Values estimated by a neural network for known or invented materials (not first-principles results)

Within ML-r2SCAN meta-GGA, TaPdCu (P63mc) is found to have a plasma frequency ω_p of 4.66 eV.
Within ML-HSE06 hybrid DFT, S vacancy in WSeS (Pnma) (remark: further charges may be stable) is found to have an acceptor ionization energy (−/0) of 1.19 eV.